Machine-learning estimates, not calculations

formula & case & functional & remark & result \\
\hline
bixbyite In2O3 & nearest-neighbour configuration of the Fe-on-In substitution and Mo on the In sublattice & surrogate HSE06 & - & pair binding energy for a Fermi level at the conduction band's bottom 0.53 eV \\
rock-salt MgO & substitutional Li on the Mg sublattice paired with Te on the O site & surrogate HSE06 & shallow levels aren't counted & transition level for +3/+2 relative to the VBM 0.98 eV \\
baddeleyite-type HfO2 & complex of one Cr atom in an interstitial position and the Mn-on-Hf substitution at nearest-neighbour separation & ML-estimated HSE06 & - & energy lowering upon pairing, Mn_Hf(0) + Cr_i(+3) → Mn_Hf–Cr_i(+3) 1.05 eV \\
Hf0.5Zr0.5O2 in hafnia's polar orthorhombic form, with Hf and Zr in alternate (001) planes & first-neighbour pair formed by a single Ag atom replacing Hf and Mg occupying one Hf site & ML-estimated HSE06 & - & neutral complex dissociation energy 1.33 eV \\